formula; space group; system; theory; remark; result
monoclinic MnCoSi4; #12; cobalt self-interstitial (Co_{i}), optimal growth conditions for forming the defect; ML-r2SCAN with HSE06 band edges; further charges may be stable; formation energy with the Fermi level at midgap 2.45 eV
V2Co2GaSb; I-42d; Sb on Co's site, in the growth that favours it most; ML-r2SCAN+rVV10 with HSE06 band edges; further charges may be stable; formation energy with the Fermi level at midgap 2.19 eV
rhombohedral BiLuS3; #160; bismuth self-interstitial (Bi_{i}), optimal growth conditions for forming the defect; ML-r2SCAN+rVV10 with HSE06 band edges; further charges may be stable; formation energy with the Fermi level at midgap 1.15 eV
rhombohedral yttrium oxyfluoride; #166; substitutional hafnium on the yttrium site (Hf_{Y}), optimal growth conditions for forming the defect; ML-r2SCAN with HSE06 band edges; further charges may be stable; formation energy with the Fermi level at midgap -1.02 eV
Sc2TeS2; Pmm2; Sc vacancy, in the growth that favours it most; ML-r2SCAN+rVV10 with HSE06 band edges; further charges may be stable; formation energy with the Fermi level at midgap 1.64 eV
cubic lanthanum gallium garnet; #230; neon interstitial defect (Ne_{i}); an ML model of the study of a defect (r2SCAN, against HSE06's band edges); further charges may be stable; ΔH_f of the defect at E_F = E_VBM + E_g/2 in its most favorable growth limit 2.35 eV
tetragonal AgCuInGaTe4; #82; vacant copper site (Va_{Cu}), optimal growth conditions for forming the defect; ML-r2SCAN+rVV10 with HSE06 band edges; further charges may be stable; formation energy with the Fermi level at midgap -0.20 eV
monoclinic ZrI2Br; #12; substitutional tellurium on the iodine site (Te_{I}), optimal growth conditions for forming the defect; ML-r2SCAN with HSE06 band edges; further charges may be stable; formation energy with the Fermi level at midgap 0.40 eV
tetragonal ordered CdSn0.5Ge0.5P2; #82; substitutional selenium on the phosphorus site (Se_{P}), optimal growth conditions for forming the defect; ML-r2SCAN with HSE06 band edges; further charges may be stable; formation energy with the Fermi level at midgap 0.67 eV
cubic Sr2Sn; #225; strontium self-interstitial (Sr_{i}), optimal growth conditions for forming the defect; ML-r2SCAN+rVV10 with HSE06 band edges; further charges may be stable; formation energy with the Fermi level at midgap 0.50 eV
monoclinic CuBSeS; #9; sulfur-on-selenium antisite defect (S_{Se}), optimal growth conditions for forming the defect; ML-r2SCAN with HSE06 band edges; further charges may be stable; formation energy with the Fermi level at midgap 0.04 eV
cubic lanthanum hafnate; #227; lanthanum-on-hafnium antisite defect (La_{Hf}), optimal growth conditions for forming the defect; ML-r2SCAN with HSE06 band edges; further charges may be stable; formation energy with the Fermi level at midgap 0.22 eV
hexagonal ordered Ga0.25Al0.75N; #186; hydrogen interstitial defect (H_{i}); an ML model of the study of a defect (r2SCAN, against HSE06's band edges, with one trapped carrier's self-interaction removed); further charges may be stable; ΔH_f of the defect at E_F = E_VBM + E_g/2 in its most favorable growth limit 2.35 eV
orthorhombic Ag3NbSe2S2; #35; substitutional nitrogen on the sulfur site (N_{S}), optimal growth conditions for forming the defect; ML-r2SCAN+rVV10 with HSE06 band edges; further charges may be stable; formation energy with the Fermi level at midgap 2.88 eV
orthorhombic Ag2ZrSe2S; #36; vacant zirconium site (Va_{Zr}), optimal growth conditions for forming the defect; ML-r2SCAN+rVV10 with HSE06 band edges; further charges may be stable; formation energy with the Fermi level at midgap 1.45 eV
triclinic CsSnSe3; #2; substitutional oxygen on the selenium site (O_{Se}), optimal growth conditions for forming the defect; ML-r2SCAN+rVV10 with HSE06 band edges; further charges may be stable; formation energy with the Fermi level at midgap 0.79 eV
Ca(OH)I; Pnma; I vacancy, in the growth that favours it most; ML-r2SCAN+rVV10 with HSE06 band edges; further charges may be stable; formation energy with the Fermi level at midgap 1.40 eV
tetragonal Sr2ZnN2; #139; substitutional sodium on the strontium site (Na_{Sr}), optimal growth conditions for forming the defect; ML-r2SCAN with HSE06 band edges; further charges may be stable; formation energy with the Fermi level at midgap 1.65 eV
monoclinic tantalum pentoxide; #9; vacant oxygen site (Va_{O}), optimal growth conditions for forming the defect; ML-r2SCAN with HSE06 band edges; further charges may be stable; formation energy with the Fermi level at midgap -1.05 eV
MgZn3S4; R-3m; Rh on Zn's site, in the growth that favours it most; ML-r2SCAN+rVV10 with HSE06 band edges; further charges may be stable; formation energy with the Fermi level at midgap 0.54 eV
orthorhombic BaLaAuSeS2; #63; substitutional nitrogen on the sulfur site (N_{S}), optimal growth conditions for forming the defect; ML-r2SCAN+rVV10 with HSE06 band edges; further charges may be stable; formation energy with the Fermi level at midgap 3.62 eV
tetragonal KLaZrO4; #113; oxygen self-interstitial (O_{i}), optimal growth conditions for forming the defect; ML-r2SCAN with HSE06 band edges; further charges may be stable; formation energy with the Fermi level at midgap 0.89 eV
monoclinic double perovskite Sr2CaMoO6; -; substitutional yttrium on the calcium site (Y_{Ca}), optimal growth conditions for forming the defect; ML-r2SCAN with HSE06 band edges; further charges may be stable; formation energy with the Fermi level at midgap -1.54 eV
tetragonal Al2GeSb2; #111; germanium-on-aluminum antisite defect (Ge_{Al}), optimal growth conditions for forming the defect; ML-r2SCAN with HSE06 band edges; further charges may be stable; formation energy with the Fermi level at midgap 0.69 eV